Estimates, from a fitted model

For each compound: ML-estimated characteristic Debye temperature [kelvin]; ML-estimated thermal conductivity [W/(m K)]; ML-estimated highest optical phonon frequency [cm-1]; ML-estimated Young's modulus [gigapascals]
intermetallic Y<sub>0.71</sub>Zr<sub>0.29</sub> | 247, 7.4, 158, 65
lanthanum germanide La<sub>6</sub>Ge<sub>23</sub> | 282, 20, 221, 94
potassium antimonide KSb<sub>7</sub> | 150, 6.0, 174, 30.8
intermetallic Ir<sub>0.92</sub>Ru<sub>0.08</sub> | 407, 100, 207, 528
ErIr3C2 | 297, 12, 784, 239
hafnium titanium vanadium nitride HfTiVN<sub>3</sub> | 606, 11, 621, 380
cobalt tungsten nitride Co<sub>3</sub>W<sub>3</sub>N | 412, 3.4, 571, 371
lutetium silver arsenide LuAgAs<sub>2</sub> | 239, 16, 202, 101
GeMoSi | 623, 18, 393, 357
Cr<sub>3</sub>NSi | 569, 7.4, 648, 275
PrSi2W2C | 374, 15, 621, 258
K(ISe)2 | 121, 0.50, 228, 14.4
Li8GeS6 | 423, 3.0, 475, 58
strontium zinc germanide Sr<sub>2</sub>ZnGe<sub>3</sub> | 284, 5.2, 229, 85
Y22W [Fd-3m] | 228, 4.5, 165, 59
intermetallic LuPt<sub>2</sub> | 247, 11, 219, 213
As<sub>2</sub>NaRh<sub>2</sub> | 245, 14, 296, 82
Ge<sub>3</sub>LaTb | 271, 10, 233, 101
barium manganese germanide BaMn<sub>4</sub>Ge<sub>8</sub> | 330, 4.0, 277, 121
Sc0.8Nb0.2Co2 | 392, 15, 329, 175
TiIr2B2 | 335, 11, 681, 297
Li<sub>0.88</sub>Nb<sub>3</sub>O<sub>1.2</sub>N<sub>2.8</sub> | 452, 17, 700, 300
Cr2AlRh | 492, 16, 311, 236
nickel chromium oxide Ni<sub>6</sub>Cr<sub>6</sub>O | 474, 6.3, 368, 238
ZrAs<sub>1.58</sub>Se<sub>0.3705</sub>S<sub>0.0195</sub> [P4/nmm] | 354, 5.1, 271, 156
YbPt2Pb | 165, 21, 178, 97
intermetallic Mn<sub>1.39</sub>Al<sub>0.61</sub> | 506, 14, 354, 200
AgPt<sub>2</sub>Se<sub>2</sub> | 181, 4.6, 231, 70
SmAlPd | 234, 12, 278, 80
chromium oxide Cr<sub>2</sub>O | 537, 11, 491, 229
lanthanum indium telluride La<sub>0.4</sub>In<sub>0.6</sub>Te [Fm-3m] | 174, 0.65, 150, 51
Co<sub>2</sub>Ge<sub>4</sub>O | 352, 14, 452, 156